At the ML-r2SCAN meta-GGA level, Cd2H3Br (No. 164) shows a ΘD of 199 K.
At the ML-r2SCAN meta-GGA level, SbPd2Sn4 (R-3m) shows a bandwidth of hyperbolic dispersion of 0.000 eV.
According to ML-r2SCAN+rVV10 with HSE06 band edges, a vanadium aluminum carbide (0001)/platinum dioxide (100) Schottky contact (remark: this method failed a lab check) has an EF − Ev at the interface of 1.06 eV.
At the ML-r2SCAN meta-GGA level, Sr3InRhO6 (No. 167) (300 K) shows a κL at 100 nm grain size of 4.12 W/m-K.
At the ML-r2SCAN meta-GGA level, Ca4CuPd3 (No. 25) shows an ε2^inter(5 eV) of 3.53.
According to ML-r2SCAN+rVV10 with HSE06 band edges, a lithium antimonide (100)/hafnium oxide (001) (Pbca) junction, lattice match 3 has a CBM of Li3Sb relative to HfO2 of 0.05 eV.
At the ML-r2SCAN+rVV10 level, MgZn2Cd2Fe2Te5Se3 (No. 1) shows a Poisson ratio of 0.339.
At the ML-r2SCAN+rVV10 level, KNa10CaTaAs6 (Pnma) (at 300 K) shows a κ_lat of 0.82 W/m-K.
According to ML-r2SCAN+rVV10, lanthanum copper oxysulfide (001) with a cadmium chloride (0001) overlayer has an interface dipole Δ of -0.18 eV.
According to ML-r2SCAN meta-GGA, Mn5RaSb2 (No. 140) has an A^U of 0.34.
According to ML-r2SCAN shifted to the HSE06 gap with spin–orbit coupling, NaSrBr2Cl (No. 36) has an estimated offset of the absorption onset above the band gap of 0.124 eV.
At the ML-r2SCAN meta-GGA level, Sr4Au2Ti (No. 139) shows an ε2^inter(5 eV) of 3.85.